ML estimates for materials that may not exist (not calculations).

orthorhombic In2Sn3Ti (Cmmm, no. 65) was studied in ML-r²SCAN, where its formation energy equals -0.04 eV/atom.